ML-r2SCAN gives rhombohedral Au3Ca4 (R-3m) a bulk modulus of 42.5 GPa. ML-r2SCAN predicts that tetragonal Al2Cu4Y (I4/mmm) has a plasma frequency of 5.09 eV.